ML-DFT-r2SCAN predicts that Hf₂MnS (R3̄m) has a D_calc of 10.5 g cm⁻³.